Surrogate-model predictions

We ran surrogate HSE06 on K at an interstitial site paired with an interstitial N atom at nearest-neighbour distance in monoclinic HfO2 and found that its binding energy for all-neutral constituents is 3.6 eV.

We ran ML-HSE06 on Mn on Ge's site next to P on Ge's site in diamond-cubic Ge in Fd-3m and found that its binding energy (positive if they attract) (Mn_Ge(-1) + P_Ge(+1) → Mn_Ge–P_Ge(0)) is 0.75 eV.

We ran ML-HSE06 on a complex of F occupying one O site and the Ba-on-Si substitution at nearest-neighbour separation in hafnon, HfSiO4 (remark: shallow levels aren't counted) and found that its E_C − ε(-1/-3) is 0.84 eV.

We ran ML-estimated r²SCAN on vanadium migration by the interstitial mechanism in SiC in F-43m (3C, charge +2) and found that its migration barrier is 2.71 eV.